formula & method & remark & formation energy [eV atom⁻¹] \\
\hline
amorphous Se-As-Ge (19 at.% As and 9 at.% Ge, balance Se) & ML-r2SCAN+D3 & a learned potential made the glass & -0.05 \\
amorphous La68Si32 oxynitride with 10% N & ML-r²SCAN & a learned potential made the glass & -3.26 \\